Surrogate-model predictions

compound  method  remark  W_sep [J/m2]
tetragonal NbPd₃ (112) deposited on Ruddlesden-Popper Ca₃Ti₂O₇ (110)  ML-estimated r2SCAN+rVV10  this method failed a lab check: work of separation  1.54
AlB2-type YbSi₂ (112̄0) deposited on tetragonal K₂MgH₄ (001)  ML-estimated r2SCAN+rVV10  this method failed a lab check: work of separation  0.53
F-43m GaP(110) on Pnma YCrO3(100)  ML-estimated r2SCAN+rVV10  -  1.62
P4/mmm FePt(001) on Fm-3m GeTe(100)  ML-estimated r2SCAN+rVV10  this method failed a lab check: work of separation  2.64
orthorhombic PtSi (100) deposited on MAX-phase Ti₂GaN (0001)  ML-estimated r2SCAN+rVV10  -  4.44
tetragonal NbTe₄ (111) deposited on fcc Rh (111)  ML-estimated r2SCAN+rVV10  -  2.38
tetragonal Sn (101) deposited on fcc Au (100)  ML-estimated r2SCAN+rVV10  -  1.91
Cmc21 Si2N2O(100) on R-3m LiCoO2(0001)  ML-estimated r2SCAN+rVV10  -  1.36
hexagonal WN (101̄0) deposited on body-centered tetragonal In (001)  ML-estimated r2SCAN+rVV10  -  1.13
Pm-3m TbHg(111) on F-43m ScPtSb(110)  ML-estimated r2SCAN+rVV10  this method failed a lab check: work of separation  2.11
Pm-3m NiAl(110) on P63/mmc Pt2Si3(0001)  ML-estimated r2SCAN+rVV10  -  2.69
P6/mmm SrPd5(0001) on Pm-3m Pd3Sn(111)  ML-estimated r2SCAN+rVV10  -  3.25
orthorhombic YSi (010) deposited on hexagonal ZnS (0001)B  ML-estimated r2SCAN+rVV10  this method failed a lab check: work of separation  1.54
TiN (001)/wolframite-structured InTaO₄ (010)  ML-estimated r2SCAN+rVV10  this method failed a lab check: a work of adhesion's change between two substrates  1.39
Fm-3m ZrB12(111) on Fm-3m LaMg3(111)  ML-estimated r2SCAN+rVV10  -  4.23
Cmcm YSi(001) on P3121 IrGe4(0001)  ML-estimated r2SCAN+rVV10  -  2.34